These calculated values have been blurred a little, so none is exact

At the approximate HSE06 level, F on O's site next to a vacancy of Zr in ZrSiO4 [I41/amd] (remark: the host may rearrange around v_Zr(0)) shows a binding energy for all-neutral constituents of 5.51 eV. According to approximate HSE06, W on In's site in bixbyite In2O3 (remark: at or just beyond a band edge in HSE06) has a distance of the +3/+2 level below the conduction band of 0.45 eV. At the approximate HSE06 level, interstitially diffusing Hf in the +2 charge state in rhombohedral LaAlO3 (unpaired electrons: 2) (remark: In HSE06 the form with 0 unpaired electrons is 0.05 eV lower, and its own barrier is 2.66 eV) shows a kinetic barrier to long-range diffusion (in all three dimensions) of 2.21 eV. At the approximate HSE06 level, the Ca_Y-Si_Y complex in cubic Y2O3 (remark: the host may rearrange around Ca_Y–Si_Y(+2)) shows a CBM-referenced depth of ε(+2/+1) of 4.96 eV. At the approximate HSE06 level, a nearest-neighbor pair of N at a Ge site and a C_Ge substitution in germanium shows a binding energy (attraction positive) for C_Ge(0) + N_Ge(-1) + 2 e⁻ → C_Ge–N_Ge(-3) of 0.92 eV. According to approximate HSE06, a complex of beryllium in place of one silicon atom and a magnesium atom occupying a silicon site in 4H-SiC has a binding energy with pair and constituents neutral of 1.24 eV. According to approximate HSE06, one Si atom in place of a host Hf atom adjacent to Sr at a site normally held by Hf in HfZrO4 [Pc] (an ordered alloy) (remark: the host may rearrange around Si_Hf–Sr_Hf(0)) has a ε(0/-2) above the valence band maximum of 1.17 eV. At the approximate HSE06 level, the Ga_As-V_As complex in zinc-blende GaAs (remark: Ga_As–v_As can rearrange into a lower defect; v_As can rearrange into a lower defect) shows a binding energy (positive if they attract) (Fermi level at mid-gap) of 1.07 eV.